Machine-learning estimates, not calculations

At the surrogate r2SCAN level, the 0 state of Nb atom at an interstitial site in 3C-SiC shows a diffusion barrier of 1.8 eV.
According to ML-estimated r2SCAN, Mn hopping via vacancies in C (space group Fd-3m) (diamond-cubic, on C's site, paired with a vacancy of C, charge +2) has a migration barrier of 8.45 eV.